Estimates, from a fitted model

Each compound, then its ML-estimated band gap [electron volts]
Cd2.7Hg0.3SeS2: 1.8
Al2Ba3H12O12: 5.7
CdGa4SSb4: 0.8
CsYZn0.75Cd0.25S3 (Cmcm, #63): 3.2
Cs2NaScF6: 9.2
Sr2CsZn3O6: 3.8
Cd0.87Zn0.13Se: 1.8
Tm0.7Lu0.3GaOS2: 3.0